| Compound | Symmetry | System | Theory | Remark | Result |
|---|---|---|---|---|---|
| In0.0625Al0.875Ga0.0625N–Ga0.5625Al0.4375N heterointerface on a (10−10) Al0.6875Ga0.3125N substrate | - | - | ML-HSE06 with spin–orbit coupling | this method failed a lab check | electron barrier from the first layer into the second -0.28 eV |
| Ag (111)/MgSiN2 (100) | - | - | ML-r2SCAN+rVV10 | this method failed a lab check | work of separation 1.32 J/m² |
| Ag4Mg | #139 | neutral Ag vacancy, Ag-rich limit | ML-r2SCAN meta-GGA | - | formation energy 0.66 eV |
| Sn3SrCl8 | #221 | - | ML-r2SCAN+rVV10 | - | formation energy -1.57 eV per atom |
| Mg2Ir4AlSi3 | P3m1 | - | ML-r2SCAN meta-GGA | - | plasma frequency 4.98 eV |
| Ca4Rh3 | C2/c | (11-1) surface | ML-r2SCAN meta-GGA | - | surface energy 0.81 J/m² |
| magnesium bromide (MgBr2) | #72 | (010) slab | ML-r2SCAN+rVV10 | - | ionization potential 7.60 eV |
| Bi2GdLi2Na | #164 | - | ML-r2SCAN and r2SCAN+rVV10 | - | static dielectric constant 25.1 |
| β-AlGaO3/β-Al1.5In0.25Ga0.25O3 on β-In0.25Ga1.75O3(010) | - | - | an ML model of a dielectric-dependent hybrid with spin–orbit coupling | this method failed a lab check | electron barrier from the first layer into the second -0.07 eV |
| a-Si0.54Al0.18Sr0.17Ti0.11O1.74 | - | - | ML-r2SCAN with HSE06's shift | a learned potential made the glass; this method failed a lab check | predicted Tauc gap 4.72 eV |
| O-terminated diamond (111)/HfMo2 interface | - | - | ML-r2SCAN meta-GGA | - | interface energy -5.04 J/m² |
| Nb0.7Si0.3O2.35/4H-SiC interface | - | - | ML-r2SCAN with hybrid band edges | a learned potential made the glass; this method failed a lab check | electron barrier 0.10 eV |
| PtTe2 monolayer on a ZrSiSe electrode | - | - | ML-r2SCAN+rVV10 | - | unrelaxed work of separation 0.32 J/m² |
| C16H16Ag2F6N2Cl6S4 | #2 | - | ML-r2SCAN+rVV10 | - | bulk modulus 12.9 GPa |
| AlN (000-1)/ZrGa2 interface | - | - | ML-r2SCAN with HSE06 band edges | this method failed a lab check | electron barrier 2.39 eV |
| BiGd7O12 | #83 | H interstitial, at the chemical potential limit most favorable to the defect | ML-r2SCAN with HSE06 band edges | further charges may be stable | formation energy with Fermi level in mid gap 0.75 eV |
| ZnMnSiO4 | Cmcm | (001) surface, from the bulk band edges | ML-HSE06 hybrid DFT | - | ionization potential 6.18 eV |
| Ti2CrF9 | #15 | (100) slab, from the bulk band edges | ML-r2SCAN+U | - | ionization potential 5.87 eV |
| Mg2FCl3 | C2/m | - | ML-r2SCAN+rVV10 | - | mean electron effective mass 0.42 electron masses |
| CdTe (001)/V2H interface | - | - | ML-r2SCAN meta-GGA | - | interface energy 0.97 J/m² |
| Pr3Ga3NiPt6 | Pnma | - | ML-r2SCAN meta-GGA | - | plasma frequency 2.53 eV |
| Ca2HgSn | Fm-3m | - | ML-HSE06 hybrid DFT | - | predicted band gap 0.04 eV |
| antimony trisulfide (Sb2S3) | #70 | F at the S position | ML-HSE06 hybrid DFT | further charges may be stable | transition level above valence band (+1/0) 1.24 eV |
| yttrium oxyfluoride (YOF) | #149 | - | ML-r2SCAN meta-GGA | - | hole mass 2.87 m_e |